Machine-learning estimates for known or invented materials:

We ran ML-r2SCAN+rVV10 shifted to the HSE06 gap on tetragonal Tl4InSbCl12 (space group P4/mmm) and found that its ordinary refractive index at 589 nm is 2.08.

We ran ML-r2SCAN+rVV10 and r2SCAN on monoclinic KYGeS4 (space group P2_1) and found that its hydrostatic piezoelectric strain coefficient (magnitude) is 3.26 pC/N.